Surrogate-model predictions

ML-r²SCAN+rVV10 gives a film of SrO (100) on TbAsO4 (110) a W_sep of 0.6 J/m².

ML-r²SCAN+rVV10 predicts that a film of BaS3 (100) on CdAs2 (100) has a W_sep of 0.8 J/m².

ML-r²SCAN+rVV10 predicts that Fm-3m AcH2(111) on Imm2 Cu2SnTe3(010) has a W_sep of 1.3 J/m².

ML-r²SCAN+rVV10 gives Cmcm TaB(010) on Cmcm TiSi2(001) a W_sep of 4.4 J/m².

ML-r²SCAN+rVV10 predicts that a film of SrGa4 (112) on V (110) has a W_sep of 2.9 J/m².

ML-r²SCAN+rVV10 predicts that I4/mmm KAgO(101) on Cmcm SnSe(111) has a W_sep of 0.6 J/m².

ML-r²SCAN+rVV10 predicts that a film of ZrSiSe (001) on Pt3Ge (112) has a W_sep of 1.1 J/m².

ML-r²SCAN+rVV10 gives Pnnm NiSb2(101) on P213 FeSi(110) (remark: this method failed a lab check: work of separation) a W_sep of 2.1 J/m².

ML-r²SCAN+rVV10 predicts that a film of Ru (10-10) on Pt2Si3 (10-10) has a W_sep of 3.9 J/m².

ML-r²SCAN+rVV10 gives a film of NaTmS2 (10-14) on In4Se3 (100) a W_sep of 0.9 J/m².

ML-r²SCAN+rVV10 predicts that the Al (111)–rock salt-type ZrC (110) interface (remark: this method has passed no lab check, and failed one on pairs that react) has a W_sep of 3.8 J/m².

ML-r²SCAN+rVV10 gives Pm-3m TiIr3(100) on Fm-3m Pt(100) a W_sep of 6.9 J/m².

ML-r²SCAN+rVV10 predicts that a film of α-W (110) on RbTmS2 (0001) (remark: this method failed a lab check: work of separation) has a W_sep of 0.3 J/m².

ML-r²SCAN+rVV10 gives a film of In (110) on Ba2PbO4 (112) (remark: this method failed a lab check: work of separation) a W_sep of 1.5 J/m².

ML-r²SCAN+rVV10 gives a film of Zr5Al3C (10-10) on LaPt2 (100) a W_sep of 3.2 J/m².

ML-r²SCAN+rVV10 predicts that the Pb (111)–MnP-type NiSi (210) interface (remark: this method has passed no lab check, and failed one on pairs that react) has a W_sep of 1.6 J/m².

ML-r²SCAN+rVV10 predicts that a film of Ba2NF (0001) on YPO4 (100) has a W_sep of 1 J/m².

ML-r²SCAN+rVV10 gives a film of LaPd3 (111) on InF3 (11-20) (remark: this method failed a lab check: work of separation) a W_sep of 1.6 J/m².

ML-r²SCAN+rVV10 gives R-3m Ba2NF(0001) on I41/a SrZnF4(112) a W_sep of 1.2 J/m².

ML-r²SCAN+rVV10 gives Pm-3m ScAl3(111) on Cmcm TiSi2(010) a W_sep of 2.8 J/m².

ML-r²SCAN+rVV10 predicts that a film of ZnPtF6 (01-12) on ZnSnF6 (01-12) has a W_sep of 1 J/m².

ML-r²SCAN+rVV10 gives a film of MoSi2 (101) on NaScO2 (0001) (remark: this method failed a lab check: work of separation) a W_sep of 0.7 J/m².

ML-r²SCAN+rVV10 predicts that a film of PdSb2 (111) on Na2Te (111) (remark: this method failed a lab check: work of separation) has a W_sep of 0.9 J/m².

ML-r²SCAN+rVV10 predicts that Fm-3m Rh(110) on R-3m Ca2AsI(0001) (remark: this method failed a lab check: work of separation) has a W_sep of 0.9 J/m².